Calculated results with some random noise added

| crystal | case | functional | (-2/-1) double acceptor level above the valence band [eV] |
|---|---|---|---|
| monoclinic hafnium oxide | hafnium-site magnesium adjacent to an oxygen monovacancy | approximate HSE06 hybrid DFT | 4.9 |